Machine-learning estimates, not calculations

## CuPd(110)/Ta-terminated TaN(10−12) (tungsten carbide structure) stack
ML-predicted r²SCAN+rVV10 results
remark: this method has passed no lab check, and failed one on pairs that react
ideal work of separation (W_sep): 4.12 J m-2

## rhombohedral RbSmO2(0001) with an orthorhombic HfSi(001) overlayer
ML-predicted r²SCAN+rVV10 results
remark: this method failed a lab check: work of separation
separation work: 0.3 J m-2

## TiAl(101)/VSi2(11−21) (C40 structure) stack
ML-predicted r²SCAN+rVV10 results
remark: this method has passed no lab check, and failed one on pairs that react
ideal work of separation (W_sep): 3.53 J m-2

## orthorhombic Ni3B(001) with an orthorhombic ZrSi(111) overlayer
ML-predicted r²SCAN+rVV10 results
separation work: 3.71 J m-2

## orthorhombic GeSe(001) with a cubic TiIr3(110) overlayer
ML-predicted r²SCAN+rVV10 results
remark: this method failed a lab check: work of separation
separation work: 2.75 J m-2

## CuPd(110) on Mo2N(100) (anti-anatase structure)
ML-predicted r²SCAN+rVV10 results
remark: this method has passed no lab check, and failed one on pairs that react
ideal work of separation (W_sep): 3.27 J m-2

## Pm-3m LuMg(100) on Cmcm ScGe(111)
ML-predicted r²SCAN+rVV10 results
separation work: 2.09 J m-2

## cubic Xe(111) with a NaCl-type ThGe(100) overlayer
ML-predicted r²SCAN+rVV10 results
remark: this method failed a lab check: work of separation
separation work: 0.16 J m-2

## rock-salt InTe(100) with a cubic Nb3Al2C(100) overlayer
ML-predicted r²SCAN+rVV10 results
separation work: 1.83 J m-2

## Fd-3m SrPd2(111) on Ibam SiS2(100)
ML-predicted r²SCAN+rVV10 results
remark: this method failed a lab check: work of separation
separation work: 0.8 J m-2

## rhombohedral GaF3(0001) with a cubic YIr2(111) overlayer
ML-predicted r²SCAN+rVV10 results
remark: this method failed a lab check: work of separation
separation work: 3.02 J m-2

## I41md NbP(001) on Fm-3m CsF(100)
ML-predicted r²SCAN+rVV10 results
remark: this method failed a lab check: work of separation
separation work: 0.64 J m-2

## Pm-3m MgPd(100) on Fm-3m CaTe(100)
ML-predicted r²SCAN+rVV10 results
remark: this method failed a lab check: work of separation
separation work: 1.53 J m-2

## hcp Os(0001) with a hexagonal TaSi2(10-10) overlayer
ML-predicted r²SCAN+rVV10 results
separation work: 4.3 J m-2

## Cmc21 SrBi2Ta2O9(100) on Fm-3m AgCl(100)
ML-predicted r²SCAN+rVV10 results
separation work: 0.8 J m-2

## orthorhombic Te2SO7(010) with a tetragonal PaAs2(001) overlayer
ML-predicted r²SCAN+rVV10 results
remark: this method failed a lab check: work of separation
separation work: 0.65 J m-2